Estimates from a network trained on simulations for real and hypothetical materials:

With ML-r2SCAN+rVV10 with HSE06 band edges, we obtain for the NiAl(110)–GeO$_{2}$(100) (rutile type) interface an n-type Schottky barrier height of 0.01 eV. With ML-r2SCAN+rVV10 with HSE06 band edges, we obtain for the CuPd(110)–rock salt-type BaO(110) interface an n-type Schottky barrier height of 1.25 eV. With ML-r2SCAN+rVV10 with HSE06 band edges, we obtain for the Au(001)–GeO$_{2}$(0001) (quartz type) interface an n-type Schottky barrier height of 0.61 eV. With ML-r2SCAN+rVV10 with HSE06 band edges, we obtain for the RuAl(110)–K2NiF4-type Sr$_{2}$TiO$_{4}$(001) interface an n-type Schottky barrier height of 0.45 eV. Calculations on the Hf(0001)–paratellurite-type TeO$_{2}$(100) interface with ML-r2SCAN+rVV10 with HSE06 band edges yield an n-type Schottky barrier height of 1.73 eV. With ML-r2SCAN+rVV10 with HSE06 band edges, we obtain for the Zn(0001)–orthorhombic perovskite-type CaSnO$_{3}$(001) interface an n-type Schottky barrier height of 0.61 eV. With ML-r2SCAN+rVV10 with HSE06 band edges, we obtain for the Nb(110)–rock salt-type KBr(110) interface an n-type Schottky barrier height of 1.28 eV. With ML-r2SCAN+rVV10 with HSE06 band edges, we obtain for the Au(111)–wolframite-type MgWO$_{4}$(010) interface an n-type Schottky barrier height of 1.75 eV. Calculations on the K(110)–GeO$_{2}$(110) (rutile type) interface with ML-r2SCAN+rVV10 with HSE06 band edges yield an n-type Schottky barrier height of 0.06 eV. Calculations on the Co(0001)–rutile-type MgF$_{2}$(101) interface with ML-r2SCAN+rVV10 with HSE06 band edges yield an n-type Schottky barrier height of 3.41 eV. With ML-r2SCAN+rVV10 with HSE06 band edges, we obtain for CuAu(101) on LaOBr(001) (matlockite structure) an n-type Schottky barrier height of 1.77 eV. Calculations on Ni(111) on TeO2(101) (paratellurite structure) with ML-r2SCAN+rVV10 with HSE06 band edges yield an n-type Schottky barrier height of 1.76 eV. With ML-r2SCAN+rVV10 with HSE06 band edges, we obtain for the RuAl(110)–wolframite-type InTaO$_{4}$(010) interface an n-type Schottky barrier height of 1.58 eV. Calculations on the Nb(110)–olivine-type BeAl$_{2}$O$_{4}$(101) interface with ML-r2SCAN+rVV10 with HSE06 band edges yield an n-type Schottky barrier height of 3.97 eV. With ML-r2SCAN+rVV10 with HSE06 band edges, we obtain for Mo(110) on MgO(001) (rock salt structure) an n-type Schottky barrier height of 3.05 eV. With ML-r2SCAN+rVV10 with HSE06 band edges, we obtain for the Re(0001)–litharge-type PbO(001) interface an n-type Schottky barrier height of 0.61 eV. With ML-r2SCAN+rVV10 with HSE06 band edges, we obtain for the Zn(0001)–shcherbinaite-type V$_{2}$O$_{5}$(001) interface an n-type Schottky barrier height of 0.53 eV. Calculations on the Ir(001)–orthorhombic perovskite-type NaTaO$_{3}$(010) interface with ML-r2SCAN+rVV10 with HSE06 band edges yield an n-type Schottky barrier height of 0.88 eV. Calculations on the TiN(001)–B-type pentoxide-type Ta$_{2}$O$_{5}$(100) interface with ML-r2SCAN+rVV10 with HSE06 band edges yield an n-type Schottky barrier height of 0.46 eV. With ML-r2SCAN+rVV10 with HSE06 band edges, we obtain for the Pd(111)–lithium niobate-type LiTaO$_{3}$(10$\bar{1}$0) interface an n-type Schottky barrier height of 2.14 eV. Calculations on the Au(111)–scheelite-type CaWO$_{4}$(001) interface with ML-r2SCAN+rVV10 with HSE06 band edges yield an n-type Schottky barrier height of 1.86 eV. Calculations on the TiAl(101)–scheelite-type BaWO$_{4}$(001) interface with ML-r2SCAN+rVV10 with HSE06 band edges yield an n-type Schottky barrier height of 1.36 eV. Calculations on V(110) on SnO2(110) (rutile structure) with ML-r2SCAN+rVV10 with HSE06 band edges yield an n-type Schottky barrier height of -0.49 eV. Calculations on Ag(001) on ZnGa2O4(001) (spinel structure) with ML-r2SCAN+rVV10 with HSE06 band edges yield an n-type Schottky barrier height of 1.02 eV. Calculations on the Be(0001)–rutile-type ZnF$_{2}$(100) interface with ML-r2SCAN+rVV10 with HSE06 band edges yield an n-type Schottky barrier height of 1.35 eV. With ML-r2SCAN+rVV10 with HSE06 band edges, we obtain for the Cu$_{3}$Au(111)–rock salt-type MgO(110) interface an n-type Schottky barrier height of 3.26 eV. Calculations on the Sr(111)–BN(0001) (layered boron nitride type) interface with ML-r2SCAN+rVV10 with HSE06 band edges yield an n-type Schottky barrier height of 1.25 eV. Calculations on the Tl(0001)–β-YF3-type YF$_{3}$(001) interface with ML-r2SCAN+rVV10 with HSE06 band edges yield an n-type Schottky barrier height of 3.84 eV. Calculations on Mg(0001) on TiO2-ended SrTiO3(001) (cubic perovskite structure) with ML-r2SCAN+rVV10 with HSE06 band edges yield an n-type Schottky barrier height of -0.05 eV. With ML-r2SCAN+rVV10 with HSE06 band edges, we obtain for Hf(0001) on LaGaO3(100) (orthorhombic perovskite structure) an n-type Schottky barrier height of 1.30 eV. With ML-r2SCAN+rVV10 with HSE06 band edges, we obtain for the Cu(001)–ZrO$_{2}$(100) (polar orthorhombic hafnia type) interface an n-type Schottky barrier height of 1.33 eV. With ML-r2SCAN+rVV10 with HSE06 band edges, we obtain for Sc(0001) on Ga2O3(100) (β-gallia structure) an n-type Schottky barrier height of -0.01 eV.